Values estimated by a neural network (not first-principles results)

When cubic Ir₂MgIn (Fm-3m, no. 225) is calculated with ML-DFT (r2SCAN), the shear sound velocity is 2.58 km s⁻¹.
We ran ML-DFT (r2SCAN) on tetragonal HfMn₃ (I4/mmm, no. 139) and found that its shear sound velocity is 2.81 km s⁻¹.
When trigonal Mn₆GaP₄ (P3₂21, no. 154) is calculated with ML-DFT (r2SCAN), the shear sound velocity is 3.31 km s⁻¹.
When monoclinic Ba₂NiN₂ (C2/m, no. 12) is calculated with ML-DFT (r2SCAN), the shear sound velocity is 2.03 km s⁻¹.
When rhombohedral YNiAl₄Si₂ (R-3m, no. 166) is calculated with ML-DFT (r2SCAN), the shear sound velocity is 4.31 km s⁻¹.
When triclinic C₂H₈AgB₂O₄Co (P-1, no. 2) is calculated with ML-r2SCAN+rVV10, the shear sound velocity is 1.92 km s⁻¹.
We ran ML-DFT (r2SCAN) on orthorhombic CaBFeAl₅ (Imm2, no. 44) and found that its shear sound velocity is 4.53 km s⁻¹.
We ran ML-DFT (r2SCAN) on rhombohedral ThWO₄(TeO₃) (R3, no. 146) and found that its shear sound velocity is 2.23 km s⁻¹.
We ran ML-DFT (r2SCAN) on Nb2VSi2 (C2/m) and found that its shear sound velocity is 4.19 km s⁻¹.
When orthorhombic BiIn₂ (Imma, no. 74) is calculated with ML-DFT (r2SCAN), the shear sound velocity is 1.092 km s⁻¹.
When triclinic C₁₃H₁₁ClN₂OPt (P-1, no. 2) is calculated with ML-r2SCAN+rVV10, the shear sound velocity is 1.55 km s⁻¹.
When monoclinic Sr₂ZnBiN (P2₁/m, no. 11) is calculated with ML-r2SCAN+rVV10, the shear sound velocity is 2.22 km s⁻¹.
When tetragonal CaNiAl₅ (P4/mmm, no. 123) is calculated with ML-DFT (r2SCAN), the shear sound velocity is 4.56 km s⁻¹.
We ran ML-DFT (r2SCAN) on cubic Ni₆Zn₂B (Fm-3m, no. 225) and found that its shear sound velocity is 2.73 km s⁻¹.
When monoclinic Sr₄Ga₂O (P2₁/m, no. 11) is calculated with ML-r2SCAN+rVV10, the shear sound velocity is 1.87 km s⁻¹.
When trigonal ZrSb₃Ga₂ (P-3m1, no. 164) is calculated with ML-DFT (r2SCAN), the shear sound velocity is 2.20 km s⁻¹.
We ran ML-DFT (r2SCAN) on cubic Ca₂Sr₂Au₃ (I2₁3, no. 199) and found that its shear sound velocity is 1.32 km s⁻¹.
When rhombohedral CsMn₄Sb₃O₁₂ (R3, no. 146) is calculated with ML-DFT (r2SCAN), the shear sound velocity is 2.84 km s⁻¹.
We ran ML-DFT (r2SCAN) on triclinic Ti₅Co₂Ni₃B₁₀ (P1, no. 1) and found that its shear sound velocity is 5.42 km s⁻¹.
We ran ML-DFT (r2SCAN) on trigonal Mg₂AgSi₄Pd (P3m1, no. 156) and found that its shear sound velocity is 2.98 km s⁻¹.
We ran ML-DFT (r2SCAN) on orthorhombic GaGeSe (Pmn2₁, no. 31) and found that its shear sound velocity is 2.20 km s⁻¹.
When trigonal CaY₅Zr₈In₅Co₄ (P3m1, no. 156) is calculated with ML-DFT (r2SCAN), the shear sound velocity is 2.58 km s⁻¹.
We ran ML-DFT (r2SCAN) on Zr2MnPdSb2 (I-42d) and found that its shear sound velocity is 2.70 km s⁻¹.
When cubic ScCuAgZn (F-43m, no. 216) is calculated with ML-DFT (r2SCAN), the shear sound velocity is 1.85 km s⁻¹.
When Cu6Te8Rh3Au4 (P21) is calculated with ML-r2SCAN+rVV10, the shear sound velocity is 1.65 km s⁻¹.
When C2H12ScN2O11P3 (Cc) is calculated with ML-r2SCAN+rVV10, the shear sound velocity is 3.04 km s⁻¹.
When Nd3Be12Co38B22 (R-3m) is calculated with ML-DFT (r2SCAN), the shear sound velocity is 4.41 km s⁻¹.
When tetragonal SrCaRh₂Si₂ (P4mm, no. 99) is calculated with ML-DFT (r2SCAN), the shear sound velocity is 2.81 km s⁻¹.
We ran ML-DFT (r2SCAN) on monoclinic La₂Rh₂InSn₃ (Cm, no. 8) and found that its shear sound velocity is 2.02 km s⁻¹.
We ran ML-r2SCAN+rVV10 on monoclinic Ta₂NiSe₆ (C2/m, no. 12) and found that its shear sound velocity is 1.66 km s⁻¹.
When tetragonal Mg₂PdSn (P4/mmm, no. 123) is calculated with ML-DFT (r2SCAN), the shear sound velocity is 1.70 km s⁻¹.
We ran ML-DFT (r2SCAN) on trigonal Ta₄Nb₁₂C₁₅ (P3m1, no. 156) and found that its shear sound velocity is 4.61 km s⁻¹.